Approximate values: calculated results with some random noise added.

The value we adopt for the approximate PBE0 (1+/0) defect level above the top of the valence band of a vacancy of Al next to interstitial H in α-Al2O3 (R-3c) (remark: the host may rearrange around v_Al–H_i(+1)) is 0.80 eV.
For a vacancy of Mg next to a vacancy of Mg in MgO (Fm-3m) (remark: the host may rearrange around v_Mg–v_Mg(+1); a lower state of v_Mg–v_Mg(+1) may be missing; v_Mg–v_Mg(0) can rearrange into a lower defect; the host may rearrange around v_Mg–v_Mg(0)), the (1+/0) defect level above the top of the valence band at the approximate DFT-HSE06 level of theory is about 0.65 eV.
Going by approximate PBE0, the (1−/3−) defect level above the top of the valence band for Al on Hf's site next to Sr on Hf's site in HfZrO4 (Pc, an ordered alloy) (remark: the host may rearrange around Al_Hf–Sr_Hf(-1)) should be 1.72 eV.
Our approximate DFT-HSE06 estimate of the (0/1−) defect level above the top of the valence band for the magnesium-magnesium pair (Mg_Si–Mg_Si) in beta-silicon nitride (remark: the host may rearrange around Mg_Si–Mg_Si(0); the host may rearrange around Mg_Si–Mg_Si(-1)) is about 1.09 eV.
The approximate PBE0 data give the (5+/4+) defect level above the top of the valence band for N on O's site next to Si on In's site in bixbyite In2O3 (Ia-3) (remark: N_O–Si_In(+5) has rearranged away from the named sites; N_O–Si_In(+5) may not be converged; the host may rearrange around N_O–Si_In(+5)) as about 0.3 eV.
Approximate DFT-HSE06 predicts the (5+/4+) defect level above the top of the valence band for nitrogen replacing oxygen in bixbyite indium oxide (Ia-3) (remark: N_O(+5) may not be converged) to be 0.3 eV.
For reference, the approximate PBE0 (0/1−) defect level above the top of the valence band for the zinc-hafnium pair (Zn_Al–Hf_Al) in α-alumina is about 7.41 eV.
Result for the germanium-boron pair (Ge_Si–B_Si) in 4H-silicon carbide (remark: at or just beyond a band edge in HSE06), approximate DFT-HSE06 level, (1+/0) defect level above the top of the valence band: -0.5 eV.
For a vacancy of Ge next to interstitial H in alpha-quartz GeO2 (P3121) (remark: v_Ge–H_i(+1) can rearrange into a lower defect; v_Ge–H_i can rearrange into a lower defect), the approximate PBE0 (1+/0) defect level above the top of the valence band is 2.97 eV.
The (1−/3−) defect level above the top of the valence band obtained with approximate PBE0 for B on Al's site next to interstitial N in wurtzite AlN (P63mc) (remark: the host may rearrange around B_Al–N_i(-3); B_Al–N_i(-3) may not be converged) is about 5.47 eV.
Modelling the aluminum-aluminum pair (Al_C–Al_C) in cubic diamond (carbon) with approximate DFT-HSE06, one finds that the (1+/0) defect level above the top of the valence band is about 0.1 eV.
In this work, the (4+/3+) defect level above the top of the valence band for the vacancy-nitrogen pair (V_O–N_O) in alpha-alumina (R-3c) at the approximate PBE0 level is 0.88 eV.
The short answer is that the approximate PBE0 (0/1−) defect level above the top of the valence band for the gallium-carbon pair (Ga_Si–C_O) in alpha-quartz silica (P3_221) (remark: C_O–Ga_Si can rearrange into a lower defect) is 4.38 eV.
System: Mo on In's site in bixbyite In2O3 (Ia-3); functional: approximate DFT-HSE06; (2+/1+) defect level above the top of the valence band: 2.2 eV.
The (1+/1−) defect level above the top of the valence band that approximate DFT-HSE06 assigns to the vacancy-titanium pair (V_O–Ti_Hf) in polar orthorhombic hafnium oxide (Pca2_1) is 3.68 eV.
The short answer is that the approximate PBE0 (2−/3−) defect level above the top of the valence band for the vacancy-aluminum pair (V_O–Al_Hf) in monoclinic hafnium oxide (P2_1/c) (remark: at or just beyond a band edge in HSE06) is about 6.80 eV.
The approximate DFT-r2SCAN (2+/1+) defect level above the top of the valence band for N on O's site next to Ti on Ga's site in β-Ga2O3 (C2/m) is about 0.63 eV.
We report the approximate DFT-r2SCAN (1+/0) defect level above the top of the valence band for the strontium-magnesium pair (Sr_Hf–Mg_Hf) in monoclinic hafnium oxide (remark: the host may rearrange around Mg_Hf–Sr_Hf(+1); a lower state of Mg_Hf–Sr_Hf(+1) may be missing; the host may rearrange around Mg_Hf–Sr_Hf(0)) as about 0.9 eV.
